Neural-network predictions for materials that may not exist

Ag (110)–single-layer GeS interface by ML-r2SCAN+rVV10 → unrelaxed work of separation 0.9 J/m²
Ni (111)–single-layer MoSi2N4 interface by ML-r2SCAN+rVV10 → unrelaxed work of separation 0.5 J/m²
Au (111)–single-layer antimonene interface by ML-r2SCAN+rVV10 → unrelaxed work of separation 0.9 J/m²
Sb (0001)–single-layer α-In2Se3 (tetrahedral In down) interface by ML-r2SCAN+rVV10 → unrelaxed work of separation 0.2 J/m²
RuO2 (110)–single-layer α-In2Se3 (tetrahedral In down) interface by ML-r2SCAN+rVV10 → unrelaxed work of separation 0.4 J/m²
Sn (101)–single-layer GeSe interface by ML-r2SCAN+rVV10 → unrelaxed work of separation 0.5 J/m²
monolayer WS2 on As(01-12) by ML-r2SCAN+rVV10 → unrelaxed work of separation 0.4 J/m²
monolayer GaTe on Ta2Se by ML-r2SCAN+rVV10 → unrelaxed work of separation 0.3 J/m²
monolayer BiOCl on graphite by ML-r2SCAN+rVV10 → unrelaxed work of separation 0.2 J/m²
Re (0001)–single-layer α-In2Se3 (octahedral In down) interface by ML-r2SCAN+rVV10 → unrelaxed work of separation 2.9 J/m²
Ni (100)–single-layer MoTe2 interface by ML-r2SCAN+rVV10 → unrelaxed work of separation 1.5 J/m²
Ir (110)–single-layer ZrS3 interface by ML-r2SCAN+rVV10 → unrelaxed work of separation 3.4 J/m²
TiS2–single-layer SnS interface by ML-r2SCAN+rVV10 → unrelaxed work of separation 0.4 J/m²
monolayer SnSe2 on TiN(100) by ML-r2SCAN+rVV10 → unrelaxed work of separation 1.2 J/m²
monolayer GaSe on TiS2 by ML-r2SCAN+rVV10 → unrelaxed work of separation 0.2 J/m²
ZrSiS–single-layer GaSe interface by ML-r2SCAN+rVV10 → unrelaxed work of separation 0.3 J/m²